Estimates, from a fitted model

For each compound: ML-estimated bandgap [electron volts]; ML-estimated bulk modulus K [GPa]
Ag4.85K0.15PS4Cl2: 2.7, 36.0
Hg2BN2Cl: 2.6, 51
Lu0.47Pr0.53VO4: 3.4, 122
PrB(NbO4)2: 4.0, 139
Sr3Sc2N4: 2.1, 92
LaNb0.92Sb0.08O4: 4.2, 114
ErCo0.0384Ni0.9216Sb: 0.18, 98
RbDy2AgSe4: 1.8, 47.6
RbYb0.18Tb0.82S2: 3.0, 47.0
MnP2S6: 2.6, 24.7
Li4MnH6S4: 3.4, 24.7
Ba3Sb2P4S16: 2.9, 24.2
PN: 2.7, 59
EuP0.2V1.8BiO8 (I41/amd): 2.7, 110
Zr0.25Sn0.75Se2 (P-3m1): 1.0, 35.4
Gd0.08Pr0.92HSO5: 6.6, 76
Mg0.2Cd0.8S: 2.9, 60
AsP2RuSe3: 1.3, 36.8
Cu2ZnSiSe3.76S0.24: 2.3, 75
Al3B4IrO12: 4.1, 210
CdAg2(InSe3)2: 1.3, 37.6
Mg0.08Ga1.92O3: 5.1, 189
K2MnH9: 3.5, 18.2
Cd0.54Ni0.46O (Fm-3m): 2.1, 156